# A fitted model's guesses for possibly hypothetical materials

Task: estimate the ML-r2SCAN result for amorphous Ge91Ni9 oxide (remark: a learned potential made the glass).
Answer: total dielectric constant (electronic + ionic) 6.01